ML-r²SCAN predicts that ScCaBO₄ (P2₁/m, monoclinic) has an average electron effective mass of 2.09 mₑ.
ML-r²SCAN+U+rVV10 predicts that CsLuVCo2Pb2Br14 (P21) has an average electron effective mass of 23.6 mₑ.
ML-r²SCAN+rVV10 predicts that C₂₀H₁₂F₆O₄ (P1̄, triclinic) has an average electron effective mass of 5.6 mₑ.
ML-r²SCAN+rVV10 gives BeRb₂Se₂ (Cmmm, orthorhombic) an average electron effective mass of 0.38 mₑ.
ML-r²SCAN predicts that VSrSO₆ (R3, rhombohedral) has an average electron effective mass of 11.6 mₑ.
ML-r²SCAN gives GaCOS (P4/nmm) an average electron effective mass of 0.83 mₑ.
ML-r²SCAN gives double perovskite TaInCa₂O₆ an average electron effective mass of 0.97 mₑ.
ML-r²SCAN predicts that AlBe₂CN (Pmma, orthorhombic) has an average electron effective mass of 0.40 mₑ.